Estimates, from a fitted model

CoSV (Pbca)'s room-temperature ML-estimated highest zone-centre phonon frequency is 410 cm^-1. CuLa2O6Ti's room-temperature ML-estimated highest zone-centre phonon frequency is 720 cm^-1.